Estimated by a model fitted to DFT

Within ML-predicted HSE06, Ga on O's site next to interstitial Na in α-quartz SiO2 (remark: shallow levels aren't counted) is found to have a +1/0 level relative to the VBM of 3.16 eV.
A single N vacancy next to Cd occupying one B site in cubic BN was studied in ML-predicted HSE06 (remark: shallow levels aren't counted), where its transition level above valence band (0/-1) equals 4.8 eV.
The C_O-S_O complex in polar orthorhombic HfO2 was studied in ML-HSE06 (remark: shallow levels aren't counted), where its transition level for +4/+2 relative to the VBM equals 2.64 eV.
The As_N substitutional defect paired with a single Si atom replacing N at nearest-neighbour distance in β-Si3N4 (P63/m) was studied in surrogate HSE06 (remark: shallow levels aren't counted), where its (-1/-2) level measured from the valence band maximum equals 5.59 eV.
One Be atom in place of a host Al atom adjacent to the V_Al defect in α-Al2O3 was studied in estimated HSE06 (remark: shallow levels aren't counted), where its ε(0/-1) referenced to the valence band edge equals 1.48 eV.
Within ML-HSE06, a complex of substitutional O on the C sublattice and a Te_C substitution in C (Fd-3m) (remark: shallow levels aren't counted) is found to have a E(-1/-2) − E_VBM of 5.11 eV.
The first-neighbour pair formed by a vacant Zr site and the Zr vacancy in HfZrO4 (Pc) (an ordered alloy) was studied in estimated HSE06 (remark: shallow levels aren't counted), where its -1/-2 charge-state transition energy above the VBM equals 1.57 eV.
Within estimated HSE06, the nearest-neighbour configuration of In at a site normally held by Si and Pd substituting for Si in Si-I (remark: shallow levels aren't counted) is found to have a transition level above valence band (0/-1) of 0.76 eV.
Within ML-predicted HSE06, the Fe_Al-Zr_Al pair in wurtzite AlN (remark: shallow levels aren't counted) is found to have a thermodynamic 0/-1 level above the valence band of 4.84 eV.
A complex of sulfur at an oxygen site and a chromium atom at an interstitial site in bixbyite In2O3 was studied in ML-estimated HSE06 (remark: shallow levels aren't counted), where its (+2/+1) level measured from the valence band maximum equals 2.1 eV.
Within ML-predicted HSE06, Cd on Ga's site next to Mg on Ga's site in β-Ga2O3 (remark: shallow levels aren't counted) is found to have a E(-1/-2) − E_VBM of 1.51 eV.
Si on Mo's site next to a vacancy of Mo in bulk 2H-MoS2 was studied in ML-HSE06 (remark: shallow levels aren't counted), where its location of ε(-1/-2) above the valence band edge equals 0.59 eV.